We used a machine-learned model to estimate what the named method would give for every value below; these are not calculations or measurements. Some random noise has been added.

For the Ta-vacancy pair (Ta(Si)–V(O)) in zircon-type HfSiO4, the ML-DFT-HSE06 binding energy (positive if they attract) (between neutral defects) is 0.3 eV.
Modelling the (Sr$_{\mathrm{Si}}$–Sc$_{\mathrm{Si}}$) defect complex in 3C-silicon carbide (F$\bar{4}$3m) with ML-DFT-HSE06, one finds that the pairing energy for neutral defects (> 0 is attractive) is about 0.3 eV.
Next is the complex formed by F at an interstitial site and W at an interstitial site in cubic CdTe, where ML-DFT-HSE06 puts the pair binding energy (neutral defects, positive means attraction) at 2.70 eV.
[ML-DFT-HSE06] The binding energy (positive if they attract) (between neutral defects) for Mn on Ga's site next to Te on N's site in wurtzite GaN (P63mc) is 1.8 eV.
According to ML-DFT-HSE06, the binding energy (positive if they attract) (between neutral defects) for interstitial Ru next to interstitial Ta in 4H-SiC (P63mc) equals 2.5 eV.
ML-DFT-HSE06 | an oxygen–hafnium defect pair (O_S–Hf_W) in 2H-WS2 (P63/mmc) | binding energy (positive if they attract) (between neutral defects) | 0.5 eV
If you need the pairing energy (neutral defects, > 0 is attractive) for nitrogen substituting for oxygen complexed with cobalt substituting for silicon in zirconium silicate (I4₁/amd, #141), ML-DFT-HSE06 gives 1.7 eV.
Note on S on O's site next to interstitial Na in cubic Sc2O3 (Ia-3): binding energy (positive if they attract) (between neutral defects) with ML-DFT-HSE06 is 0.1 eV.
Q: What is the ML-DFT-HSE06 pair binding energy (positive means attraction) for neutral defects for the Pt_Ti–Mg_Ti pair in rutile (TiO₂)? A: 0.8 eV.
The pair binding energy for neutral pair from neutral constituents (energy released on pairing) that ML-DFT-HSE06 assigns to Pd on La's site next to interstitial O in hexagonal La2O3 (P-3m1) is -0.1 eV.
Within ML-DFT-HSE06, the pairing energy (positive = bound) for neutral defects for a nearest-neighbor Ge_{Ga}–Li_{i} pair in cubic GaAs comes to 0.3 eV.
In the case of a Hf–Ni defect pair (Hf_i–Ni_i) in o-hafnium(IV) oxide (No. 29), the binding energy Eb (neutral pair from neutral constituents, energy released on pairing) from ML-DFT-HSE06 is about -0.1 eV.
ML-DFT-HSE06 puts the pair binding energy (neutral defects, energy released on pairing) for the Ru(Ga)–Hᵢ pair in 3C-GaP at 1.35 eV.
The E_b for neutral pair from neutral constituents (isolated defects minus complex) obtained with ML-DFT-HSE06 for Cl on C's site next to interstitial S in 4H-SiC (P63mc) is 2.6 eV.
The ML-DFT-HSE06 prediction for the E_bind (positive = bound) for neutral defects of the (Ta_i–H_i) defect complex in beta-Ga2O3 is -0.24 eV.
